Estimates, from a fitted model

Table. ML-estimated band gap [eV].
Y2MnFe0.2Mg0.8O6 is 1.9
BaZrSe0.1S2.9 is 1.7
Ag2 Br24 Cs10 Te3 is 2.1
Cu2Hg0.95Zn0.05SiSe4 is 1.3
Mg0.75Mn0.25Zn3Te4 is 2.4
Gd1 K1 Se2 is 3.1
Cu1 Te3 Y1 Zn1 is 0.9
Br3 C1 Nd3 O5 is 4.6
Sr0.28Pb0.72Se is 1.0
Bi1 H3 (space group P-43m, no. 215) is 2.3
BeCu2Sr0.05Sn0.95Se4 is 1.3
Ce1 Rb1 Sb1 Se4 (space group P21, no. 4) is 1.3
Ga1 In1 O3 S1 Zn1 is 3.0
CrBr2.97I0.03 is 1.5
Ag2 Cd1 O1 Se3 Sn1 is 1.3
In0.23Ga0.77P (space group F-43m, no. 216) is 2.2